Surrogate-model predictions

[ML-estimated HSE06] baddeleyite-type HfO2, Na on Hf's site next to Si on Hf's site (remark: shallow levels aren't counted): E(-1/-3) − E_VBM = 1.86 eV
[ML-HSE06] β-Ga2O3 (space group C2/m), one Be atom in an interstitial position as a nearest neighbour of the Ti-on-Ga substitution (remark: shallow levels aren't counted): position of the +2/0 level above the VBM = 4.05 eV